Properties predicted by machine learning (not calculations).

## Sc3InO6 [R-3]
ML-r2SCAN+rVV10 results
electron effective mass: 0.8 m0

## KNaSeF6 [P21]
ML-r2SCAN results
electron effective mass: 4 m0

## MgScAlI6 [P21/c]
ML-r2SCAN+rVV10 results
electron effective mass: 4 m0

## GaZrNbO6 [P321]
ML-r2SCAN results
electron effective mass: 2.0 m0

## Sr2RhTaO6 [I4/m]
ML-r2SCAN results
electron effective mass: 0.5 m0

## Rb8Ge5O14 [R-3c], carriers: electrons
ML-HSE06 with spin-orbit coupling where it matters, over all directions results
electron effective mass: 0.4 m0

## RaSr2S3 [P-3m1]
ML-r2SCAN+rVV10 results
electron effective mass: 0.4 m0

## In3BiO6 [R-3]
ML-r2SCAN results
electron effective mass: 0.9 m0

## Mg4SiI2Br2 [Ama2]
ML-r2SCAN+rVV10 results
electron effective mass: 0.4 m0

## CsTl2CaCl5 [Cmcm]
ML-r2SCAN+rVV10 results
electron effective mass: 0.7 m0

## KLi3Ac3NpSn4S16 [P-1]
ML-r2SCAN+rVV10 results
electron effective mass: 4 m0

## KNaTe2H30C14O14 [P21]
ML-r2SCAN+rVV10 results
electron effective mass: 5 m0

## Th5H15C7S4N7 [P-1]
ML-r2SCAN+rVV10 results
electron effective mass: 9 m0

## Cs2K3Ag2SnTe5 [P21]
ML-r2SCAN+rVV10 results
electron effective mass: 1.5 m0

## TlFeCl4 [P21/m]
ML-r2SCAN+U+rVV10 results
electron effective mass: 31 m0

## Sn10Se2S3I10 [Cmcm]
ML-r2SCAN+rVV10 results
electron effective mass: 0.4 m0